Estimated by a model fitted to DFT

surrogate r2SCAN predicts that Ni_int in the 0 charge state in ZrO2 (tetragonal) has a diffusion barrier of 1.38 eV.

surrogate r2SCAN predicts that In on interstitial sites carrying total charge +3 in GeO2 (P42/mnm) (rutile) has a migration barrier of 0.58 eV.

estimated r2SCAN gives I atom at an interstitial site with charge +1 in zinc-blende BAs a long-range migration barrier of 1.92 eV.